At the ML-r2SCAN level, La3Au4In2 [C2/m] shows a C$_{44}$ of 25.9 GPa.